ML-r2SCAN+rVV10 predicts that a PrMg₂(111)/ZrSi₂(021) junction, lattice match 3 has a smallest cross-interface atomic separation of 2.65 angstrom. ML-r2SCAN+rVV10 gives a BaSiN₂(010)/cubic CdS(110) junction a smallest cross-interface atomic separation of 3.19 angstrom. ML-r2SCAN+rVV10 gives a Cr₂AlC(0001)/Ti₃InN(100) junction a smallest cross-interface atomic separation of 2.13 angstrom. ML-r2SCAN+rVV10 gives a SiTe₂(0001)/Pt₃Si(110) junction a smallest cross-interface atomic separation of 2.52 angstrom.